Wherever a method is named below, the value is a machine-learned estimate of what it would give, not a calculation or measurement. Some random noise has been added.

The value we adopt for the ML-DFT-HSE06 trap binding energy (last interstitial only, all species neutral, positive if trapped) of the defect in diamond-cubic Ge (Fd-3m) made by adding interstitial Li to the Mg3V cluster is 1.29 eV.
In ML-DFT-HSE06, the binding energy (positive if they attract) (between neutral defects) associated with the Se_Ge-Fe_i associate in zincblende Si0.5Ge0.5 (an ordered alloy) is about 0.5 eV.
The entry for the complex formed by an interstitial manganese atom and molybdenum at a substitutional site in silicon-I records the ML-DFT-HSE06 complex binding energy (positive = bound) for neutral defects as 2.0 eV.
The entry for Zn on Si's site next to interstitial Ag in diamond cubic Si (Fd-3m) records the ML-DFT-HSE06 E_bind for neutral defects (positive = bound) as 2.1 eV.
System: the Ta-Nb pair (Taᵢ–Nbᵢ) in Si; functional: ML-DFT-HSE06; binding energy (neutral pair from neutral constituents, positive means attraction): 0.8 eV.
